Machine-learning estimates, not calculations

Q: What does ML-HSE06 give for W on Hf's site next to W on Hf's site in monoclinic HfO2 (remark: shallow levels aren't counted)?
A: The +1/0 charge-state transition energy above the VBM is 3.57 eV.